README: all listed values are machine-learned estimates of what the stated method would give and should not be cited as calculations or measurements. Some random noise has been added.

Question: For Si3N4 (P63/m) containing the Br_N substitutional defect and a single Sb atom replacing N as nearest neighbours (remark: all defects neutral), what is the pairwise binding energy in surrogate HSE06? Answer: 0.2 eV.
For the nearest-neighbour pair of the Sc_i defect and one Sc atom in an interstitial position in bulk 2H-WSe2 (remark: all defects neutral), surrogate HSE06 gives the pairwise binding energy as 0.6 eV.
For the TiN(001)-on-rhombohedral perovskite-type LaAlO3(11-20) interface carrying 6.2 atoms of B per square nanometre (remark: not checked against measurements), the relaxed work of separation at the surrogate r2SCAN level of theory is 1.1 J/m2.
When a complex of the Au interstitial and the Mg-on-Si substitution at nearest-neighbour separation in SiGe, ordered as zinc blende (the real alloy is random) is treated with surrogate HSE06, the pair stabilization energy (energy saved by combining two neutral defects into a neutral complex) is 1.3 eV.
We consider Be on the Si sublattice sitting between the ReSi film and the SiGe(001) surface (remark: an idealized interface), for which the surrogate r2SCAN minimum segregation energy (interface minus semiconductor interior, at the most favourable site) is -0.8 eV.
This section concerns the Cd(0001)/CaO(110) (rock salt structure) stack with 0.93 ML of Si between the layers (remark: this method failed a lab check: a work of adhesion's change between two substrates), whose work of adhesion (energy per area to part the interface into relaxed surfaces, leaving the impurity where the energy is lower) in surrogate r2SCAN+rVV10 is 1.0 J/m².
When Nb at a site normally held by Si adjacent to one Ge atom in place of a host Si atom in Si is treated with surrogate HSE06, the pair binding energy (neutral charge states, negative if unbound) is 0.1 eV.
Method: surrogate r2SCAN; property: best-site segregation energy; structure: interstitial Na at the interface of Ge(111) with an overlayer of CoSi2 (remark: an idealized interface); value: -0.4 eV.
Applied to Sb(0001) deposited over F at a coverage of 3/4 ML on C-ended ζ-Fe2N-type W2C(110) (remark: not checked against measurements), surrogate r2SCAN gives the work of separation as about 0.0 J/m2.
According to surrogate r2SCAN, the best-site segregation energy (interface minus semiconductor interior) for a substitutional S atom at the plane of contact between Ca and Si(001) (remark: an idealized interface) equals -4.2 eV.
Surrogate r2SCAN predicts the segregation energy (minimum dopant energy over interface sites minus its energy within the semiconductor) for a single Mn interstitial sitting between the Cr3Ge (A15) film and the SiGe(001) surface (remark: an idealized interface) to be -2.9 eV.
Entry for the MoSi2/Ge(001) interface with one Sn atom in place of a host Ge atom (remark: an idealized interface): surrogate r2SCAN interfacial segregation energy (energy at the preferred interface site, taking the semiconductor interior as zero) = -0.8 eV.
The entry for a substitutional Ca atom with one Pd atom in an interstitial position as its nearest neighbour in germanium records the surrogate HSE06 neutral complex binding energy as about 2.2 eV.
The surrogate r2SCAN prediction for the interfacial segregation energy of the Zn interstitial at the interface that SiGe(110) forms with Zn (remark: an idealized interface) is -1.9 eV.
The surrogate HSE06 data give the binding energy (energy released when two neutral defects form a neutral pair) for germanium with a single B interstitial sitting right next to the S-on-Ge substitution as 3.1 eV.
The predicted relaxed separation work (lower of the values for leaving the impurity on the film or on the substrate) for the Mo(110)/Y2O3(110) (bixbyite structure) interface after the addition of 7.6 B atoms per square nanometre (remark: not checked against measurements), using surrogate r2SCAN, is about 2.3 J/m².
Within surrogate r2SCAN, the bulk-to-interface transfer energy (dopant energy at the best interface site minus that in the semiconductor) for interstitial Co at the interface that SiGe(110) forms with ErZn12 (relaxed from COD 1524775) (remark: an idealized interface) comes to -1.2 eV.
As for Sr at a site normally held by Ge next to a single Fe interstitial in SiGe, the neutral binding energy (referenced to the two isolated neutral defects, positive if pairing is favoured) with surrogate HSE06 comes out at 3.1 eV.
